Machine-learning estimates, not calculations

## Fm-3m NiSi2(110) on P63/mmc Ti3SiC2(0001)
ML-predicted r2SCAN+rVV10 results
work of separation W_sep: 4.32 J m⁻²

## hexagonal TaB2 (0001)/cubic Ar (111) stack
ML-predicted r2SCAN+rVV10 results
remark: this method failed a lab check: work of separation
work of separation W_sep: 0.3 J m⁻²

## orthorhombic MoP2 (010)/cubic NiSi2 (111) stack
ML-predicted r2SCAN+rVV10 results
work of separation W_sep: 1.59 J m⁻²

## cubic ErMg (111)/cubic NdPt2 (111) stack
ML-predicted r2SCAN+rVV10 results
work of separation W_sep: 3.68 J m⁻²

## P63/mmc NiAs(10-11) on P-6m2 MoP(10-10)
ML-predicted r2SCAN+rVV10 results
work of separation W_sep: 2.32 J m⁻²

## tetragonal VNi3 (001)/orthorhombic ZrGe (001) stack
ML-predicted r2SCAN+rVV10 results
work of separation W_sep: 3.41 J m⁻²

## tetragonal RbAgO (110)/monoclinic GdNbO4 (010) stack
ML-predicted r2SCAN+rVV10 results
work of separation W_sep: 0.48 J m⁻²

## cubic TbMg (100)/tetragonal MoB (001) stack
ML-predicted r2SCAN+rVV10 results
work of separation W_sep: 3.36 J m⁻²

## cubic ZnSe (110)/rhombohedral Ba3As2O8 (01-12) stack
ML-predicted r2SCAN+rVV10 results
work of separation W_sep: 0.91 J m⁻²

## orthorhombic Cu3Al (100)/orthorhombic BaSi2O5 (100) stack
ML-predicted r2SCAN+rVV10 results
remark: this method failed a lab check: work of separation
work of separation W_sep: 0.42 J m⁻²

## orthorhombic Pt3Ge2 (100)/tetragonal Nb5Ge3 (110) stack
ML-predicted r2SCAN+rVV10 results
work of separation W_sep: 4.12 J m⁻²

## cubic YPd3 (100)/tetragonal Ta2Si (101) stack
ML-predicted r2SCAN+rVV10 results
work of separation W_sep: 4.09 J m⁻²

## cubic HfO2 (110)/monoclinic BaBiO3 (111) stack
ML-predicted r2SCAN+rVV10 results
work of separation W_sep: 2.1 J m⁻²

## cubic SrTiO3 (100)/cubic Si (111) stack
ML-predicted r2SCAN+rVV10 results
work of separation W_sep: 1.5 J m⁻²

## Im-3m Nb(110) on Pm-3m Ca3PN(100)
ML-predicted r2SCAN+rVV10 results
remark: this method failed a lab check: work of separation
work of separation W_sep: 1.79 J m⁻²

## tetragonal Ca4P2O (001)/orthorhombic CaSc2O4 (001) stack
ML-predicted r2SCAN+rVV10 results
work of separation W_sep: 0.97 J m⁻²

## Pb(001) on AlF3(10−10) (rhombohedral trifluoride structure)
ML-predicted r2SCAN+rVV10 results
remark: this method failed a lab check: a work of adhesion's change between two substrates
work of separation W_sep: 0.22 J m⁻²

## tetragonal CaGeN2 (110)/rhombohedral TlErS2 (0001) stack
ML-predicted r2SCAN+rVV10 results
work of separation W_sep: 0.39 J m⁻²

## tetragonal AlGaAs2 (100) [zincblende (110)]/orthorhombic InS (100) stack
ML-predicted r2SCAN+rVV10 results
work of separation W_sep: 1.04 J m⁻²

## cubic Ag (110)/tetragonal AgGaTe2 (110) stack
ML-predicted r2SCAN+rVV10 results
remark: this method failed a lab check: work of separation
work of separation W_sep: 0.99 J m⁻²

## hexagonal HfB2 (10-11)/hexagonal Mg (0001) stack
ML-predicted r2SCAN+rVV10 results
work of separation W_sep: 2.31 J m⁻²

## trigonal Ta2C (0001)/6H SiC (0001)B stack
ML-predicted r2SCAN+rVV10 results
remark: this method failed a lab check: work of separation
work of separation W_sep: 5.59 J m⁻²

## Sr (001)/B-terminated HfB2 (0001)
ML-predicted r2SCAN+rVV10 results
remark: this method has passed no lab check, and failed one on pairs that react
work of separation W_sep: 2.97 J m⁻²

## tetragonal RuO2 (101)/cubic Ba3SnO (100) stack
ML-predicted r2SCAN+rVV10 results
work of separation W_sep: 2.23 J m⁻²

## AgMg (110)/LaScO3 (010)
ML-predicted r2SCAN+rVV10 results
remark: this method failed a lab check: a work of adhesion's change between two substrates
work of separation W_sep: 1.55 J m⁻²

## cubic LaNi2 (110)/monoclinic TaSb2 (001) stack
ML-predicted r2SCAN+rVV10 results
work of separation W_sep: 2.92 J m⁻²

## cubic LaRu2 (110)/monoclinic Pt3Si (10-1) stack
ML-predicted r2SCAN+rVV10 results
work of separation W_sep: 4.09 J m⁻²

## tetragonal MoB (001)/orthorhombic Mg2SiO4 (100) stack
ML-predicted r2SCAN+rVV10 results
remark: this method failed a lab check: work of separation
work of separation W_sep: 1.03 J m⁻²

## tetragonal CuInSe2 (101)/cubic TiPtGe (110) stack
ML-predicted r2SCAN+rVV10 results
work of separation W_sep: 1.8 J m⁻²

## hexagonal ScB2 (0001)/hexagonal ZrNi3 (0001) stack
ML-predicted r2SCAN+rVV10 results
work of separation W_sep: 5.75 J m⁻²

## Pd (111)/Co-terminated CoSi (111)
ML-predicted r2SCAN+rVV10 results
remark: this method has passed no lab check, and failed one on pairs that react
work of separation W_sep: 3.9 J m⁻²

## cubic Au (100)/cubic RbMnF3 (100) stack
ML-predicted r2SCAN+rVV10 results
remark: this method failed a lab check: work of separation
work of separation W_sep: 0.68 J m⁻²